Estimated by a model fitted to DFT

surrogate HSE06 gives N substituting for O next to one F atom in an interstitial position in β-Ga2O3 a pair binding energy at total charge 0 of 1.11 eV.
estimated HSE06 gives the Si_Zr-C_i complex in monoclinic ZrO2 a binding energy (positive if they attract) (Si_Zr(0) + C_i(+4) → Si_Zr–C_i(+4)) of 1.98 eV.
ML-predicted HSE06 gives the Br_O-Zn_Be pair in wurtzite BeO (P63mc) a binding energy (positive if they attract) (Fermi level at mid-gap) of 0.25 eV.
estimated HSE06 gives the K_i-N_i pair in diamond cubic Si (Fd-3m) a binding energy when E_F lies at the valence band's top of 0.27 eV.
ML-estimated HSE06 predicts that a vacancy left by a missing N atom paired with the Mo_Ga substitutional defect at nearest-neighbour distance in wurtzite GaN has a complex binding energy, Mo_Ga(0) + v_N(+1) → Mo_Ga–v_N(+1) of 1.06 eV.
ML-HSE06 predicts that the nearest-neighbour configuration of Al at a site normally held by Ga and a single Sc atom replacing Ga in In0.5Ga0.5As, with In and Ga in alternate (001) planes (the real alloy is mostly random) has a binding energy (positive if they attract) (Al_Ga(0) + Sc_Ga(0) → Al_Ga–Sc_Ga(0)) of -0.03 eV.
ML-HSE06 gives Hf on Si's site next to Se on O's site in α-quartz SiO2 (P3221) a binding energy (Fermi level at mid-gap) of 0.08 eV.
estimated HSE06 gives a nearest-neighbor pair of Mg in place of one Ge atom and B substituting for Ge in diamond-cubic Ge a binding energy of the complex formed via B_Ge(-1) + Mg_Ge(-2) → B_Ge–Mg_Ge(-3) of -0.39 eV.
surrogate HSE06 gives a gallium atom occupying a tungsten site beside a Be_W substitution in 2H-WS2 (P63/mmc) a binding energy of the neutral pair of 0.7 eV.
ML-predicted HSE06 gives Hf on the In site paired with Sb at a Ga site in crystalline InGaZnO4, with Ga and Zn ordered in rows a binding energy (positive if they attract) (Fermi level at mid-gap) of -0.41 eV.
surrogate HSE06 gives Te on O's site next to interstitial Cl in bixbyite In2O3 a complex binding energy for total charge +3 of -0.32 eV.
ML-estimated HSE06 gives N at a site normally held by O immediately neighbouring an empty N lattice site in Si2N2O (Cmc21) a reaction energy gain for N_O(-1) + v_N(0) → N_O–v_N(-1) of 0.39 eV.
ML-estimated HSE06 predicts that substitutional Mg on the Ti site directly beside an extra C atom between lattice sites in rutile TiO2 (P42/mnm) has an energy released by the reaction Mg_Ti(-2) + C_i(-1) → Mg_Ti–C_i(-3) of 0.1 eV.
estimated HSE06 gives Ta on the Hf sublattice with one W atom in place of a host Hf atom as its nearest neighbour in monoclinic HfO2 a binding energy associated with Ta_Hf(0) + W_Hf(-1) → Ta_Hf–W_Hf(-1) of 0.17 eV.
ML-estimated HSE06 predicts that a V_Al vacancy beside a Sn_Al substitution in α-Al2O3 has a binding energy (positive if they attract) (Sn_Al(+1) + v_Al(-2) → Sn_Al–v_Al(-1)) of 1.45 eV.
ML-predicted HSE06 gives a nearest-neighbor pair of an O_Si substitution and substitutional Mg on the Ge sublattice in zinc-blende SiGe (an ordered alloy) a binding energy (positive if they attract) (between neutral defects) of 2.91 eV.